Estimates for ideal, clean interfaces

According to ML-estimated r²SCAN+rVV10, cubic Pt(111) on cubic V3Si(110) has an interfacial work of separation of 6.1 J/m^2. According to ML-estimated r²SCAN+rVV10, cubic ZrRh3(100) on cubic ThTe(110) has an interfacial work of separation of 3.8 J/m^2. According to ML-estimated r²SCAN+rVV10, P2/c ScNbO4(110) on P21 HfZrO4(001) [ferroelectric hafnia (100)] has an interfacial work of separation of 1.5 J/m^2. According to ML-estimated r²SCAN+rVV10, orthorhombic Cu3Al(021) on cubic YSe(100) has an interfacial work of separation of 1.9 J/m^2. According to ML-estimated r²SCAN+rVV10, cubic RbGeI3(110) on cubic CuI(110) has an interfacial work of separation of 0.2 J/m^2. According to ML-estimated r²SCAN+rVV10, orthorhombic TaB(001) on SiO2(101) [P41212] (remark: this method failed a lab check: work of separation) has an interfacial work of separation of 2.7 J/m^2. At the ML-estimated r²SCAN+rVV10 level, cubic VN(100) on cubic CdS(110) (remark: this method failed a lab check: work of separation) shows an interfacial work of separation of 0.6 J/m^2. At the ML-estimated r²SCAN+rVV10 level, tetragonal MoSi2(101) on cubic RhSi(111) shows an interfacial work of separation of 3.9 J/m^2. At the ML-estimated r²SCAN+rVV10 level, cubic YbHg(110) on cubic TaN(100) shows an interfacial work of separation of 1.8 J/m^2. According to ML-estimated r²SCAN+rVV10, trigonal CaO2H2(0001) on tetragonal SrS2(001) has an interfacial work of separation of 0.2 J/m^2. At the ML-estimated r²SCAN+rVV10 level, the interface between Li(110) and Ta-terminated TaN(0001) (ε-TaN structure) (remark: this method has passed no lab check, and failed one on pairs that react) shows an interfacial work of separation of 2.9 J/m^2. At the ML-estimated r²SCAN+rVV10 level, hexagonal Zr5Al3C(10-10) on cubic RbGeI3(110) (remark: this method failed a lab check: work of separation) shows an interfacial work of separation of 1.2 J/m^2.